Machine-learning estimates, not calculations

According to ML-predicted HSE06, the C_In-Re_In complex in bixbyite In2O3 (remark: shallow levels aren't counted) has a ε(+2/+1) referenced to the valence band edge of 2.4 eV.

At the ML-estimated HSE06 level, S on O's site next to a vacancy of Al in corundum (Al2O3) (remark: shallow levels aren't counted) shows a transition level above valence band (+1/-1) of 2.26 eV.